Neural-network predictions for known or invented materials (not simulated directly).

When Y2Al4H9F9 [R32, no. 155] (temperature: 300) is calculated with ML-r2SCAN, the mean lattice thermal conductivity with one isotope of each element at 300 K by the Boltzmann equation in r2SCAN is 4.9 W/(m K).

When Ca2Hf3S8 [C2/m, no. 12] (300 K) is calculated with ML-r²SCAN+rVV10, the isotopically pure lattice thermal conductivity is 3.8 W/(m K).